These notes report only estimates from a machine-learned model of what the named methods would give, not calculations or measurements. Some random noise has been added.

Q: What is the ML-predicted hybrid DFT (HSE06) interstitial trapping energy (energy before capture minus energy after, neutral charge states throughout) for the defect in diamond-cubic Ge (Fd-3m) made by adding a single Zn interstitial to the dopant-decorated vacancy MgV? A: 3.10 eV.
[ML-predicted DFT (r2SCAN)] The segregation energy (negative when the best interface site is more stable than a site inside the semiconductor) for a single Zr interstitial at the interface of Si (001) with an overlayer of In0.8Nb0.2O1.7 (remark: an idealized interface; a learned potential made the glass) is -4.4 eV.
The predicted complex binding energy (sum of the two neutral formation energies minus that of the neutral pair) for the first-neighbour pair formed by one Sb atom in place of a host S atom and an extra S atom on the monolayer in 1L-MoS2, using ML-predicted hybrid DFT (HSE06), is 0.5 eV.
Based on ML-predicted hybrid DFT (HSE06), the pair binding energy (positive = bound) for neutral defects for a complex of tellurium incorporated on the sulfur sublattice and copper in an interstitial position in cubic zinc sulfide is estimated at about 0.54 eV.
In the ML-predicted hybrid DFT (HSE06) description of the ($\mathrm{Au_{Ge}}$–$\mathrm{Fe_{i}}$) defect complex in zincblende GeSi (No. 216, modeled as an ordered alloy), the pairing energy (isolated defects minus complex) for neutral defects is 1.4 eV.
The short answer is that the ML-predicted hybrid DFT (HSE06) pair binding energy (neutral defects, positive if bound) for a calcium atom occupying a zirconium lattice site adjacent to an iron interstitial defect in monoclinic ZrO₂ is 5.2 eV.
For the interfacial work of separation for Pb (111) in contact with rock salt-type NaCl (110) across an interface containing Cl at a dose of 9.1e14 cm^-2 (remark: this method failed a lab check: a work of adhesion's change between two substrates), the ML-predicted r2SCAN+rVV10 value is about 0.4 J m-2.
The ML-predicted DFT (r2SCAN) result for the dopant segregation energy of the Mg_Si substitutional defect located at the SiGe (110)/YB12 (relaxed from COD 2310102) boundary (remark: an idealized interface) is -0.5 eV.
The ML-predicted hybrid DFT (HSE06) value of the binding energy E_b for neutral defects (energy released on pairing) for Ag on Ge's site next to interstitial Ta in zinc-blende SiGe (F-43m, an ordered alloy) is 2.0 eV.
Note that the ML-predicted hybrid DFT (HSE06) pairing energy for neutral pair from neutral constituents (energy released on pairing) for Fe substituting for Zn neighboring an interstitial Co atom in InGaZnO₄ (indium gallium zinc oxide) (P2/m, No. 10, an ordered alloy) is 0.8 eV.
The table lists the ML-predicted hybrid DFT (HSE06) E_bind (neutral pair from neutral constituents, energy cost of separating the pair) for the Al_i–Ti_Sn pair in α-SnO (P4/nmm) as about 0.06 eV.
Next is a Sb substitutional on O complexed with a Sr substitutional on Y (Sb(O)–Sr(Y)) in cubic yttria, where ML-predicted hybrid DFT (HSE06) puts the binding energy (neutral pair from neutral constituents, energy cost of separating the pair) at 1.04 eV.
Modelling Cu (111) deposited over S at an areal density of 13.3 nm^-2 on orthorhombic perovskite-type LaGaO3 (100) (remark: this method failed a lab check: a work of adhesion's change between two substrates) with ML-predicted r2SCAN+rVV10, one finds that the interfacial work of separation (both surfaces relaxed, impurity retained by the one that binds it more strongly) is 0.48 J m-2.
For Sb_O–Br_O in quartz-type germanium dioxide, the complex binding energy (positive if bound) for neutral pair from neutral constituents at the ML-predicted hybrid DFT (HSE06) level of theory is 2.2 eV.
If ML-predicted DFT (r2SCAN) is used for wurtzite-type ZnO (10-10) coated with Pd (111), with C at 12.9 atoms per nm² at the boundary (remark: not checked against measurements), the resulting work of adhesion (energy per area to part the interface into relaxed surfaces, leaving the impurity where the energy is lower) is 1.1 J m-2.
